Estimates, from a fitted model

# ML-estimated band gap [eV]; ML-estimated Debye temperature [K]; ML-estimated thermal conductivity [W/(m K)]
Na4Si1.5Ge0.5Te5 is 1.73, 163, 0.57
Na6W6S2O25 is 4.02, 288, 1.76
FeLuI6 is 2.32, 116, 0.76
NiTa0.8Nb1.2O6 is 2.95, 492, 2.90
Bi2Ga4O8.1S0.9 is 2.71, 333, 2.16
Gd4Ga0.92Al0.08SbS9 is 2.31, 267, 0.81
Na5WO4I0.03N0.97 is 3.36, 340, 1.80
Bi3Se2BrO11 is 3.42, 246, 0.98
La0.96FeO2.4Cl0.6 is 2.00, 350, 4.03
Sn0.8Zr0.2O2 is 4.15, 551, 24.7
Ta0.9ZrNb0.1N3 is 1.65, 527, 5.2
CaSiAs2 is 1.53, 274, 5.0
ErSBrO4 is 5.91, 282, 2.52
Zn0.8Ga0.2P0.1S0.9 is 2.92, 344, 3.76
Rb1.92Nd0.08Ga2SeS3 is 3.08, 203, 0.97
Ga0.05AsIn0.95 is 0.45, 246, 11.4
Rb3As5O14 is 4.13, 362, 2.56
EuBiSe2O9 is 3.13, 287, 1.85
FeNi0.75Cu0.25S2 is 0.38, 327, 4.66
Sb2BI4F16 is 2.78, 147, 0.79
KNd2AgS4 is 2.21, 249, 1.45
Be0.7Cd0.3Te is 2.70, 250, 5.1
Li2HgC2NCl2 is 4.04, 178, 1.07
AgAs2SbSe5.4S0.6 is 1.34, 171, 0.499
Nd3V2Ni3Te3O7 is 0.56, 288, 2.37
CdSe0.94S0.06 is 1.74, 183, 4.41
Y4Se3O4 is 1.86, 317, 3.75
RuS0.75Se1.25 (Pa-3) is 1.08, 435, 11.5
In0.53Ga0.37B0.02Al0.08As is 0.91, 279, 4.23
CaScAgTe3 is 1.05, 193, 0.89
CeSeF is 2.07, 296, 2.47
Co0.13SSn0.87 is 1.06, 233, 0.78